1. Gd₃GeO₅N (space group Cmc2₁, #36): ML-DFT (r2SCAN) energy advantage of parallel spin alignment over the best alternative arrangement -2 meV per magnetic atom
2. Mo₂VTi₂ (space group I4/mmm, #139): ML-DFT (r2SCAN) energy advantage of parallel spin alignment over the best alternative arrangement -4 meV per magnetic atom